Surrogate-model predictions (not first-principles results).

tetragonal HfSc5Ga6Ag4Mo in P4/mmm, (110)-oriented surface by an ML model of the study of adsorption in HSE06 (starting from r2SCAN+rVV10's structures) → adsorption energy E_ads of CO calculated with the HSE06 hybrid functional -2.46 eV
monoclinic Sc2Co3Cu5 intermetallic in C2/c, (001)-oriented surface by ML-RPBE → oxygen adsorption energy calculated with the RPBE functional -0.97 eV